| crystal | functional | remark | valence-band offset (film minus the substrate) [eV] |
|---|---|---|---|
| P4/nmm PrOI(001) on Fddd BaAu2P4(001) | ML-r2SCAN+rVV10 with HSE06 band edges | 4f levels left out | -1.91 |
| CsBr(110) [Pm3̄m]/SrCO₃(101) [Pnma] junction | ML-r2SCAN+rVV10 with HSE06 band edges | - | 0.52 |
| SrCu₂O₂(100) [I4₁/amd]/MgGeAs₂(001) [I4̄2d] junction | ML-r2SCAN+rVV10 with HSE06 band edges | - | -0.86 |
| F-43m BAs(111)B on P-3m1 ZrS2(0001) | ML-r2SCAN+rVV10 with HSE06 band edges | - | 1.16 |